Approximate values: calculated results with some random noise added.

Modelling V_Pt-mediated W_Pt diffusion in fcc platinum with approximate r2SCAN, one finds that the energy of the highest-lying transition state in which the impurity atom moves is about 2.88 eV.
Property: segregation energy per point defect; system: the Σ19(116) Cu GB with V_Cu at the large-volume site; approximate r2SCAN value: -0.39 eV.
The table lists the approximate r2SCAN barrier height for electrons going from Si0.75Ge0.25 to Si for the interface of Si on Si0.75Ge0.25(001) (remark: the alloy is an ordered stand-in) as -0.10 eV.
For a complex of a Si monovacancy and As on the Si site (V_Si–As_Si) in low quartz (silicon(IV) oxide) (remark: As_Si–v_Si(+1) may not be converged), the approximate HSE06 charge-state transition level (0/1+) under the CBM is about 5.63 eV.
The approximate r2SCAN+rVV10 with HSE06 band edges data give the barrier height for electrons going from SnSe to CdZnTe2 for CdZnTe2(100) [zincblende (110)]/tin selenide (100) [Pnma] as about 0.2 eV.
